Surrogate-model predictions

Calculations on a PtSb(10-10)/Ni2In3(01-11) stack with ML-predicted r²SCAN+rVV10 yield a work of separation W_sep of 1.59 J/m2. With ML-predicted r²SCAN+rVV10, we obtain for a Ca2SnO4(101)/Pb3O4(100) stack a work of separation W_sep of 0.99 J/m2. Calculations on a Cu2SnTe3(010)/PdCu3(100) stack with ML-predicted r²SCAN+rVV10 yield a work of separation W_sep of 1.72 J/m2. With ML-predicted r²SCAN+rVV10, we obtain for I4/mmm SrGa4(103) on I-42d CuPN2(101) (remark: this method failed a lab check: work of separation) a work of separation W_sep of 2.24 J/m2. With ML-predicted r²SCAN+rVV10, we obtain for a Mo2N(100)/ZrNi3(10-10) stack a work of separation W_sep of 3.9 J/m2. Calculations on a BaNbO3(100)/OsSb2(010) stack with ML-predicted r²SCAN+rVV10 (remark: this method failed a lab check: work of separation) yield a work of separation W_sep of 1.21 J/m2. With ML-predicted r²SCAN+rVV10, we obtain for a SrTl(100)/SrPd2(110) stack a work of separation W_sep of 2.24 J/m2. Calculations on P4/mmm MnAl(001) on I4/mcm Co2B(101) with ML-predicted r²SCAN+rVV10 yield a work of separation W_sep of 4.37 J/m2. Calculations on P63/mmc Sr(0001) on C2221 Y3TaO7(110) with ML-predicted r²SCAN+rVV10 (remark: this method failed a lab check: work of separation) yield a work of separation W_sep of 1.05 J/m2. With ML-predicted r²SCAN+rVV10, we obtain for a LiZn(100)/ThSe(100) stack a work of separation W_sep of 1.13 J/m2. Calculations on Pa-3 PdAs2(111) on Pm-3m YZn(111) with ML-predicted r²SCAN+rVV10 yield a work of separation W_sep of 3.55 J/m2. With ML-predicted r²SCAN+rVV10, we obtain for a TaN(10-10) [P-6m2]/NiAs(10-10) stack a work of separation W_sep of 0.65 J/m2.